Estimates for ideal, clean interfaces

{"compound": "PbClF(001)/Te(10-10) interface", "method": "ML-predicted r2SCAN+rVV10", "interfacial work of separation [J/m2]": 0.22}